Al2 Si1 Te1 (I-42d)
functional: ML-r2SCAN+rVV10 and r2SCAN
maximum energy harvesting figure of merit: 0.36 GPa

As2 O6 Zr1 (Cm)
functional: ML-r2SCAN+U and HSE06
maximum energy harvesting figure of merit: 3.15 GPa

Cd2 O1 Se1 (I-42d)
functional: ML-r2SCAN+rVV10 and r2SCAN
maximum energy harvesting figure of merit: 3.46 GPa

Co2 Hg1 Mg1 Se4 (I-42m)
functional: ML-r2SCAN+rVV10 and r2SCAN
maximum energy harvesting figure of merit: 0.37 GPa